Every entry in this file is a machine-learned estimate of what the listed functional would return, not a calculated or measured result. Some random noise has been added.

Applied to Be on Hf's site next to Br on O's site in HfZrO4 (Pc, an ordered alloy), ML-estimated HSE06 hybrid DFT gives the binding energy (positive if they attract) (between neutral defects) as about 6.25 eV.
Entry for interstitial Fe next to interstitial Pt in α-quartz SiO2 (P3221): ML-estimated HSE06 hybrid DFT complex binding energy (energy released on pairing) for neutral defects = 1.9 eV.
The binding energy (positive if they attract) (between neutral defects) obtained with ML-estimated HSE06 hybrid DFT for In on Ga's site next to N on Sb's site in zinc-blende GaSb (F-43m) is about 0.8 eV.
According to ML-estimated HSE06 hybrid DFT, the binding energy of the complex for neutral defects (positive means attraction) for a defect pair of interstitial Mo and a W monovacancy in tungstenite (WS2) (P6_3/mmc, no. 194) equals 6.9 eV.
Here the pairing energy (positive means attraction) for neutral pair from neutral constituents for Re on Sc's site next to interstitial Co in cubic Sc2O3 (Ia-3) is given by ML-estimated HSE06 hybrid DFT as about 1.9 eV.
When the Si-Co pair (Si_La–Co_i) in hexagonal La2O3 (No. 164) is treated with ML-estimated HSE06 hybrid DFT, the pair binding energy (neutral pair from neutral constituents, positive if bound) is about 0.4 eV.
With the ML-estimated HSE06 hybrid DFT functional, the complex binding energy (neutral pair from neutral constituents, positive means attraction) for N at the O position complexed with Ti at the Ga position in beta-Ga$_2$O$_3$ (C2/m) works out to 2.6 eV.
For a chlorine–carbon defect pair (Cl$_{\mathrm{i}}$–C$_{\mathrm{i}}$) in anatase (TiO$_{2}$), ML-estimated HSE06 hybrid DFT gives the binding energy (positive if they attract) (between neutral defects) as 2.5 eV.
In the ML-estimated HSE06 hybrid DFT description of Cr on the Ga site paired with a Co interstitial defect in alpha-GaN, the binding energy (positive if they attract) (between neutral defects) is 1.7 eV.
The ML-estimated HSE06 hybrid DFT data give the complex binding energy (neutral pair from neutral constituents, isolated defects minus complex) for Bi$_{\mathrm{Se}}$-Re$_{\mathrm{W}}$ in 2H-WSe$_{2}$ as 0.4 eV.
Q: What is the ML-estimated HSE06 hybrid DFT Eb for neutral pair from neutral constituents (isolated defects minus complex) for Au on the Y site neighboring La on the Y site in cubic yttrium oxide? A: about 0.5 eV.
ML-estimated HSE06 hybrid DFT predicts the pair stabilization energy (energy saved by combining two neutral defects into a neutral complex) for the Sb-on-Mo substitution and a single In atom replacing Mo on neighbouring sites in single-layer MoS<sub>2</sub> to be 1.6 eV.
For the vacancy–silver complex (v_{Si}–Ag_{Si}) in β-Si₃N₄, the ML-estimated HSE06 hybrid DFT association energy (neutral pair from neutral constituents, energy cost of separating the pair) is 3.4 eV.
Method: ML-estimated HSE06 hybrid DFT; property: binding energy (positive if bound) for neutral pair from neutral constituents; structure: the Re_Ga–C_i center in GaSb-I; value: 2.58 eV.
The binding energy (positive if they attract) (between neutral defects) obtained with ML-estimated HSE06 hybrid DFT for the complex formed by F on the O site and Mo on the Si site in zircon (ZrSiO$_{4}$) is about 3.96 eV.
